Machine-learning estimates, not calculations

- wurtzite AlN (No. 186), defect pair of a S-for-N substitution and a Te-for-N substitution: ML-HSE06 pairing energy (S(N)^{0} + Te(N)^{0} → (S(N)-Te(N))^{0}, positive means attraction) 0.51 eV